Surrogate-model predictions for known or invented materials:

When the amorphous SiO2/HfO2 interface modified by an oxide layer of 50 at.% Dy and 50 at.% Li on a cation basis is calculated with ML-r2SCAN (remark: a learned potential made the glass; this method failed a lab check; the HfO2 is largely crystalline), the ΔVt is -0.677 V.

We ran ML-r2SCAN on the amorphous SiO2/HfO2 interface modified by an oxide layer of 75 at.% Al and 25 at.% Tl on a cation basis (remark: a learned potential made the glass; this method failed a lab check; the HfO2 is largely crystalline) and found that its ΔVt is -0.313 V.

When the amorphous SiO2/HfO2 interface modified by an oxide layer of 75 at.% Sc and 25 at.% W on a cation basis is calculated with ML-r2SCAN (remark: a learned potential made the glass; this method failed a lab check; the HfO2 is largely crystalline), the ΔVt is -0.123 V.

When amorphous SiO2/HfO2 with an oxide layer of 50% Ga and 50% Ge is calculated with ML-r2SCAN (remark: a learned potential made the glass; this method failed a lab check; the HfO2 is largely crystalline), the ΔVt is 0.069 V.

We ran ML-r2SCAN on amorphous SiO2/HfO2 with an oxide layer of 75% P and 25% B (remark: a learned potential made the glass; this method failed a lab check; the HfO2 is largely crystalline) and found that its ΔVt is -0.428 V.

When the amorphous SiO2/HfO2 interface modified by an oxide layer of 50 at.% B and 50 at.% U on a cation basis is calculated with ML-r2SCAN (remark: a learned potential made the glass; this method failed a lab check; the HfO2 is largely crystalline), the ΔVt is -0.282 V.

When amorphous SiO2/HfO2 with an oxide layer of 50% Ge and 50% V is calculated with ML-r2SCAN (remark: a learned potential made the glass; this method failed a lab check; the HfO2 is largely crystalline), the ΔVt is -0.179 V.

When (Lu,Sm)Ox-inserted amorphous SiO2/HfO2 at a cation dose of 10.9×10¹⁴ cm⁻² (50% Lu, 50% Sm) is calculated with ML-r2SCAN (remark: a learned potential made the glass; this method failed a lab check; the HfO2 is largely crystalline), the ΔVt is -0.369 V.

When the amorphous SiO2/HfO2 interface modified by an oxide layer of 75 at.% Ce and 25 at.% Ho on a cation basis is calculated with ML-r2SCAN (remark: a learned potential made the glass; this method failed a lab check; the HfO2 is largely crystalline), the ΔVt is -0.448 V.

We ran ML-r2SCAN on amorphous SiO2/HfO2 with an oxide layer of 75% Tm and 25% Ti (remark: a learned potential made the glass; this method failed a lab check; the HfO2 is largely crystalline) and found that its ΔVt is -0.160 V.

When the amorphous SiO2/HfO2 interface modified by an oxide layer of 50 at.% Sr and 50 at.% Zr on a cation basis is calculated with ML-r2SCAN (remark: a learned potential made the glass; this method failed a lab check; the HfO2 is largely crystalline), the ΔVt is -0.695 V.

We ran ML-r2SCAN on the amorphous SiO2/HfO2 interface modified by an oxide layer of 50 at.% Rb and 50 at.% P on a cation basis (remark: a learned potential made the glass; this method failed a lab check; the HfO2 is largely crystalline) and found that its ΔVt is -1.205 V.